Al2BaSe4 [I4/m], (001) surface plane, from the bulk band edges
functional: ML-r²SCAN
E_vac − E_VBM: 5.38 eV

CrInGa2As3P [P-1], (100) surface, from the bulk band edges
functional: ML-r²SCAN
E_vac − E_VBM: 4.96 eV

Mo2BaO7 [Cmc2_1], (111) surface plane, from the bulk band edges
functional: ML-r²SCAN
E_vac − E_VBM: 7.37 eV

NiCd2Sr2O2S2 [I4/mmm], (103) surface plane, from the bulk band edges
functional: ML-HSE06
E_vac − E_VBM: 4.04 eV

FeAs2O6 [P-31m], (10-10) surface plane, from the bulk band edges
functional: ML-HSE06
E_vac − E_VBM: 7.74 eV

Tl3Cu5O4 [P21/c], (001) surface, from the bulk band edges
functional: ML-r²SCAN+U
E_vac − E_VBM: 4.38 eV

Cd2Te3O8 [C2/c], (001) surface plane, from the bulk band edges
functional: ML-HSE06
E_vac − E_VBM: 6.74 eV

VNaO3 [Pbcm], (100) surface plane, from the bulk band edges
functional: ML-r²SCAN
E_vac − E_VBM: 7.26 eV

CaGeSeO6 [P312], (11-20) surface, from the bulk band edges
functional: ML-HSE06
E_vac − E_VBM: 9.28 eV

Li6Si2O7 [P-42_1m], (201) surface plane, from the bulk band edges
functional: ML-r²SCAN+U
E_vac − E_VBM: 6.05 eV

HfMn2Se4 [Pbam], (100) surface plane, from the bulk band edges
functional: ML-HSE06
E_vac − E_VBM: 5.97 eV

ordered Al1.5Ga0.5O3 [R-3], (21-34) surface plane, from the bulk band edges
functional: ML-HSE06
E_vac − E_VBM: 8.12 eV

GaLa2P3 [C2/c], (010) surface plane, from the bulk band edges
functional: ML-HSE06
E_vac − E_VBM: 3.69 eV

Y3K2O8 [P4bm], (100) surface plane, from the bulk band edges
functional: ML-r²SCAN+U
E_vac − E_VBM: 3.90 eV

RuSeO4 [Cc], (11-1) surface plane, from the bulk band edges
functional: ML-r²SCAN
E_vac − E_VBM: 5.95 eV

PdK2C2 [P-3m1], (01-12) surface plane, from the bulk band edges
functional: ML-r²SCAN
E_vac − E_VBM: 3.10 eV